an ML model of an independent-particle absorption spectrum (r2SCAN+rVV10, shifted to HSE06's gap) gives rhombohedral sodium yttrium sulfide in R-3m a birefringence at 589 nm of 0.135. ML-r²SCAN gives tetragonal FeSbSe2 in P-4m2 a density of 5.31 g/cm³.